Surrogate-model predictions

Within estimated hybrid DFT (HSE06), the (Ge_La + Li_La) complex in hexagonal La₂O₃ (P3̄m1, #164) is found to have a binding energy (positive if they attract) (Ge_La(-1) + Li_La(-2) → Ge_La–Li_La(-3)) of 0.16 eV.
Within surrogate hybrid DFT (HSE06), the (Sb_Si + Vac_C) complex in 3C-SiC is found to have a binding energy (positive if they attract) (Sb_Si(+1) + v_C(0) + e⁻ → Sb_Si–v_C(0)) of 2.09 eV.
Within ML-DFT (r2SCAN), Cᵢ migration in CdTe (+2 charge state) is found to have a migration barrier of 0.81 eV.
Within ML-hybrid DFT (HSE06), In on Al's site next to interstitial K in wurtzite AlN (P63mc) is found to have a binding energy (positive if they attract) (In_Al(0) + K_i(-1) → In_Al–K_i(-1)) of 0.83 eV.
The (Na_W + Oᵢ) complex in 2H-WSe₂ was studied in ML-hybrid DFT (HSE06) (remark: shallow levels aren't counted), where its transition level above valence band (-2/-3) equals 1.21 eV.
Within ML-estimated hybrid DFT (HSE06), the (Br_O + S_O) complex in ordered Hf₀.₅Zr₀.₅O₂ (Pc, #7) (atomically ordered alloy) (remark: shallow levels aren't counted) is found to have a transition level above valence band (+5/+3) of 1.41 eV.
Interstitial Cu next to interstitial K in monoclinic ZrO2 (P21/c) was studied in ML-hybrid DFT (HSE06), where its binding energy (positive if they attract) (between neutral defects) equals 1.2 eV.
The (Al_Si + Lu_Si) complex in quartz (SiO₂) (P3₂21, #154) was studied in surrogate hybrid DFT (HSE06), where its binding energy (positive if they attract) (Al_Si(0) + Lu_Si(+1) → Al_Si–Lu_Si(+1)) equals 1.08 eV.
Migration of the Nb_Au–Vac_Au pair in Au was studied in ML-predicted DFT (r2SCAN), where its migration barrier equals 0.97 eV.
Mg on In's site next to Te on O's site in bixbyite In2O3 (Ia-3) was studied in ML-hybrid DFT (HSE06), where its binding energy (positive if they attract) (Fermi level at the conduction band's bottom) equals 0.44 eV.
Within ML-predicted hybrid DFT (HSE06), Hfᵢ migration in ordered zinc blende In₀.₅Ga₀.₅As (+2 charge state) is found to have a migration barrier of 1.23 eV.
Within ML-estimated hybrid DFT (HSE06), Ca on Al's site next to Fe on Al's site in α-Al2O3 (R-3c) is found to have a binding energy (positive if they attract) (Ca_Al(-1) + Fe_Al(0) → Ca_Al–Fe_Al(-1)) of 0.24 eV.
Within ML-predicted DFT (r2SCAN), Coᵢ migration in α-quartz GeO₂ (neutral) is found to have a migration barrier of 0.4 eV.
Within estimated hybrid DFT (HSE06), the (Vac_C + Clᵢ) complex in cubic diamond (C) (remark: shallow levels aren't counted) is found to have a transition level above valence band (+1/0) of 0.92 eV.
Within ML-hybrid DFT (HSE06), the (Vac_Ga + Liᵢ) complex in GaN is found to have a binding energy (positive if they attract) (Fermi level at mid-gap) of 2.52 eV.
The (Al_Y + B_Y) complex in cubic Y₂O₃ was studied in ML-estimated hybrid DFT (HSE06) (remark: shallow levels aren't counted), where its transition level above valence band (0/-2) equals 5.15 eV.